Properties predicted by machine learning

When amorphous In52Sn23Li13W12 oxide is calculated with ML-r2SCAN+rVV10 (remark: a learned potential made the glass), the ρ is 6.57 g cm⁻³.
We ran ML-r2SCAN+rVV10 on GaRhBi (space group I4mm) and found that its enthalpy of formation is -0.24 eV per atom.
We ran ML-DFT-r2SCAN on Tl2V2CuHgO8(001) surface (space group No. 90) and found that its surface energy per unit area is 0.39 J m⁻².
We ran ML-DFT-r2SCAN on K6TlSn8Br24(100) surface (space group No. 5) and found that its ionisation energy is 5.77 eV.
We ran ML-r2SCAN+rVV10 on Bi2O3-doped WO3 glass (9.9 mol% Bi2O3) (remark: a learned potential made the glass) and found that its Young modulus is 37.1 GPa.
We ran ML-DFT-r2SCAN on ScTa4Ru5 (space group No. 123) and found that its estimated electronic band gap is 0.00 eV.
We ran ML-DFT-HSE06 on Na4HgAs2 (space group No. 166) and found that its ε_∞ is 5.69.
We ran ML-r2SCAN+rVV10 on Pd2O9 (space group No. 5) and found that its lattice contribution to the thermal conductivity at 300 K (directional average, single isotope per element, r2SCAN + BTE) is 4.8 W/(m·K).